Compound; Symmetry; Theory; Hole effective mass mp* [m0]
KRb3In2I6; C2/m; ML-r2SCAN+rVV10; 5.2